Note: every value here is a machine-learned estimate of the named method's result; none was calculated or measured. Some random noise has been added.

In the surrogate r2SCAN description of an extra H atom between lattice sites placed at the Al₀.₈Y₀.₂O₁.₅-on-Ge (100) interface (remark: an idealized interface; a learned potential made the glass), the interface segregation energy (lowest-energy interface site minus semiconductor bulk site) is -1.8 eV.
Applied to one Sb atom in place of a host Si atom in the interfacial region of Al/Si (110) (remark: an idealized interface), surrogate r2SCAN gives the solute segregation energy (energy with the dopant at its preferred interface site less that with it in the semiconductor) as -0.8 eV.
Result for the W/Si (110) interface with one Ag atom in an interstitial position (remark: an idealized interface), surrogate r2SCAN level, interfacial segregation energy (energy at the preferred interface site, taking the semiconductor interior as zero): about -2.2 eV.
In this work, the interface segregation energy for the B_Si substitutional defect at the junction of Zn and Si (100) (remark: an idealized interface) at the surrogate r2SCAN level is -0.74 eV.
In this work, the segregation energy (final minus initial energy as the dopant leaves the semiconductor interior for the best interface site) for an interstitial Ni atom at the interface that Si (111) forms with Ta₅Si₃ (remark: an idealized interface) at the surrogate r2SCAN level is -1.18 eV.
For a system consisting of interstitial Na at the interface that SiGe (110) forms with HfN (rock salt) (remark: an idealized interface), the surrogate r2SCAN solute segregation energy (energy with the dopant at its preferred interface site less that with it in the semiconductor) is about -1.5 eV.
Based on surrogate r2SCAN, the best-site segregation energy (interface minus semiconductor interior) for the Pb/Ge (100) heterointerface hosting Be occupying one Ge site (remark: an idealized interface) is estimated at -0.5 eV.
In the case of an interface between WB₂ and Si (111) containing the Be-on-Si substitution (remark: an idealized interface), the dopant segregation energy (positive if the dopant prefers the semiconductor interior to every interface site) from surrogate r2SCAN is -1.76 eV.
Next is Zn on the Si sublattice at the interface between Ta₃Sn and Si (110) (remark: an idealized interface), where surrogate r2SCAN puts the energy of segregation (dopant at the optimal interface site minus dopant in the semiconductor) at -2.2 eV.
Q: What is the surrogate r2SCAN energy of segregation (dopant at the optimal interface site minus dopant in the semiconductor) for a single Fe interstitial at the interface of Si (110) with an overlayer of YCu₅ (relaxed from COD 2106139) (remark: an idealized interface)? A: -2.2 eV.
System: an extra Cr atom between lattice sites at the CoSi (FeSi type)/Si (110) interface (remark: an idealized interface); functional: surrogate r2SCAN; segregation energy (dopant energy at the best interface site minus that inside the semiconductor): -2.3 eV.
Modelling an interstitial Mo atom placed at the Gd₅Si₃-on-Si (111) interface (remark: an idealized interface) with surrogate r2SCAN, one finds that the best-site segregation energy (interface minus semiconductor interior) is -2.1 eV.
